Machine-learning estimates, not calculations

{"formula": "monoclinic HfO2", "case": "F on O's site next to interstitial Na", "xc": "ML-estimated HSE06", "fixed-charge binding energy (q = -2) [eV]": 0.63}